Q: What does ML-r2SCAN give for the La/AlSb(001) metal-semiconductor junction?
A: The interfacial energy γ is -2.72 J m-2.

Task: estimate the ML model of the study of adsorption in HSE06+D4 (starting from r2SCAN's structures) result for the ordered Ag2Te0.5Se2.5 (112) surface [Pnma].
Answer: adsorption energy ΔE_H calculated with HSE06+D4 -0.18 eV

Task: estimate the ML-r2SCAN result for a-Al2O3 with a Ba3Sr overlayer (remark: a learned potential made the glass).
Answer: work of separation W_sep without relaxation 2.49 J m-2

Task: estimate the ML-r2SCAN result for ordered Hf0.75Zr0.25Co [R-3m].
Answer: B0 151 GPa

Q: What does ML-r2SCAN give for ScGa2Al [P4/mmm]?
A: The rigidity modulus is 57 GPa.

Task: estimate the ML-r2SCAN+rVV10 result for amorphous Hf76Mg11Al7Fe6 oxide (remark: a learned potential made the glass).
Answer: per-atom formation energy -3.56 eV/atom

Task: estimate the ML-r2SCAN+rVV10 result for the Sn(101)/1L-BiOI junction.
Answer: ideal work of separation (unrelaxed) 0.27 J m-2

Q: What does ML-r2SCAN with HSE06 band edges give for selenium on the gallium site in Ga2SiSe [I-42d] (in the growth regime where the defect forms most readily) (remark: further charges may be stable)?
A: The defect formation enthalpy with the Fermi energy at midgap is 2.37 eV.